Machine-learned estimates follow: all values approximate what the named method would give, and none is a calculation or measurement. Some random noise has been added.

Going by ML-estimated r2SCAN, the interfacial work of separation (both surfaces relaxed, impurity retained by the one that binds it more strongly) for the Ag(111)-on-Mo$_{5}$Si$_{3}$(101) interface carrying 0.93 ML of N (remark: not checked against measurements) should be 0.12 J/m².
Turning to Mo(110) on polar orthorhombic hafnia-structured ZrO$_{2}$(210) with 10.3 F atoms per square nanometre where the two meet (remark: this method failed a lab check: a work of adhesion's change between two substrates), the ML-estimated r²SCAN+rVV10 interfacial work of separation (both surfaces relaxed, impurity retained by the one that binds it more strongly) amounts to about 1.6 J/m².
In this work, the work of adhesion (energy per area to part the interface into relaxed surfaces, leaving the impurity where the energy is lower) for the Nb(110)/NaCl(110) boundary decorated with H at a dose of 5.3e14 cm^-2 (remark: not checked against measurements) at the ML-estimated r2SCAN level is about 0.18 J/m².
The short answer is that the ML-estimated r²SCAN+rVV10 relaxed work of separation (cost per unit area of detaching the film, with the impurity on the more favourable face) for Au(111) bonded to TiN(001) with 0.58 ML of S in between (remark: this method has passed no lab check, and failed one on pairs that react) is 1.10 J/m².
The interstitial trapping energy (energy before capture minus energy after, neutral charge states throughout) obtained with ML-estimated HSE06 for an interstitial Ru atom held at the vacancy-dopant cluster Zn4V in diamond cubic Si is 2.6 eV.
ML-estimated r2SCAN puts the interfacial dopant segregation energy for substitutional Sb at the interface of CaO on Si(100) (remark: an idealized interface; a learned potential made the glass) at -0.34 eV.
The ML-estimated HSE06 functional places the binding energy of the complex (neutral pair from neutral constituents, positive if bound) for a bismuth–bromine defect pair (Bi<sub>Ge</sub>–Br<sub>Ge</sub>) in zinc-blende Si<sub>0.5</sub>Ge<sub>0.5</sub> (ordered alloy) at about 1.0 eV.
Result for a monovacancy with two In substituted in its first shell in diamond-cubic germanium, ML-estimated HSE06 level, vacancy-dopant cluster binding energy (amount by which the neutral cluster lies below all its isolated neutral parts): 2.03 eV.
When S at a site normally held by Si at the plane of contact between VGe$_{2}$ and Si(111) (remark: an idealized interface) is treated with ML-estimated r2SCAN, the interfacial dopant segregation energy is -2.16 eV.
The bulk-to-interface transfer energy (dopant energy at the best interface site minus that in the semiconductor) obtained with ML-estimated r2SCAN for an extra vanadium atom between lattice sites at the SiGe(110) face beneath a layer of Nb (remark: an idealized interface) is about -2.1 eV.
For a system consisting of ZrNi$_{3}$ on Si(100) with the S_Si substitutional defect at the interface (remark: an idealized interface), the ML-estimated r2SCAN interface segregation energy (lowest-energy interface site minus semiconductor bulk site) is -2.25 eV.
For a system consisting of the magnesium–hafnium complex ($\mathrm{Mg_{Si}}$–$\mathrm{Hf_{Ge}}$) in zinc-blende SiGe (modeled as an ordered alloy), the ML-estimated HSE06 E$_b$ (positive if bound) for neutral defects is 1.45 eV.
For the relaxed work of separation for Y(0001) in contact with HfC(001) across an interface containing F at 1/3 monolayer coverage (remark: this method has passed no lab check, and failed one on pairs that react), the ML-estimated r²SCAN+rVV10 value is about 2.6 J/m².
The table lists the ML-estimated r2SCAN minimum segregation energy (interface minus semiconductor interior, at the most favourable site) for N on a host lattice site at the boundary between Ge(100) and a film of Lu$_{0.8}$Nb$_{0.2}$O$_{1.7}$ (remark: an idealized interface; a learned potential made the glass) as -0.8 eV.
Density functional theory with ML-estimated HSE06 puts the binding energy E_b (neutral pair from neutral constituents, positive = bound) for Sc on the In site adjacent to Au at an interstitial site in indium(III) phosphide (InP) at about 0.9 eV.
Using ML-estimated HSE06, we find that the binding energy (positive if they attract) (between neutral defects) for Ag on Si's site next to B on Si's site in zinc-blende SiGe (F-43m, an ordered alloy) is 0.5 eV.
Next is the interface between Ru(0001) and YF$_{3}$(001) containing F at 2/3 monolayer coverage (remark: this method failed a lab check: a work of adhesion's change between two substrates), where ML-estimated r²SCAN+rVV10 puts the work of separation after relaxation at 0.8 J/m².
